Surrogate-model predictions

estimated r2SCAN meta-GGA predicts that migration of the Cu interstitial in silicon (Si) (charge state +2) has a migration barrier of 0.31 eV. estimated r2SCAN meta-GGA predicts that vacancy-assisted diffusion of substitutional N on Si sites in 4H-silicon carbide (charge state -3) has a migration barrier of 5.18 eV.